Machine-learning estimates, not calculations

With estimated r2SCAN+rVV10, we obtain for Mg (0001) in contact with Ta-terminated Ta2N (0001) (ε-Fe2N structure) (remark: this method has passed no lab check, and failed one on pairs that react) a work of separation of 3.09 J/m². With estimated r2SCAN+rVV10, we obtain for B2 HoMg (110) on a cubic Fe4N (110) substrate a work of separation of 3.62 J/m².